# Machine-learning estimates for known or invented materials

SiTiTe in P2221 was studied in ML-HSE06+D3, where its predicted band gap equals 0.0 eV.
AuAl5Te8 in P-42m was studied in ML-HSE06, where its predicted band gap equals 1.5 eV.
V4GeO8 in C2/m was studied in an ML model of an optimally tuned hybrid with spin-orbit coupling, where its predicted band gap equals 2.1 eV.
Within ML-HSE06, Ce2Ti3V3B8O24 in C2 is found to have a predicted band gap of 1.6 eV.